None of the values below was calculated or measured; each is a machine-learned estimate of what the named method would yield. Some random noise has been added.

The relaxed interfacial work of separation that ML-r2SCAN assigns to a film of Ag(001) on In2O3(0001) (corundum structure) with 9.6 Si atoms per square nanometre at the interface (remark: not checked against measurements) is 1.10 J/m^2.
For a complex of one vacancy and one Sb and three N on adjoining lattice sites in diamond cubic Si (Fd-3m), ML-HSE06 gives the total neutral-cluster binding energy as 9.3 eV.
Estimated interstitial trapping energy (energy before capture minus energy after, neutral charge states throughout) for the complex formed when an extra S atom between lattice sites joins a vacant site bordered by four Mg in substitutional positions in Si (silicon) (ML-HSE06): about 4.9 eV.
Our ML-r2SCAN+rVV10 estimate of the work of separation (relaxed, with the impurity staying on whichever surface gives the lower energy) for CaF2(111) (fluorite type) covered first with 14.0 atoms of Mg per square nanometre and then with Sb(0001) (remark: this method failed a lab check: a work of adhesion's change between two substrates) is 0.5 J/m^2.
With ML-HSE06, the pairing energy (neutral defects, positive if bound) for a defect pair of a Mo interstitial defect and a single vacancy in diamond-cubic Ge is about 2.8 eV.
Method: ML-HSE06; property: pair binding energy (neutral charge states, negative if unbound); structure: the nearest-neighbour configuration of the Ca_Mo substitutional defect and the Ta adatom in single-layer MoSe2; value: 0.96 eV.
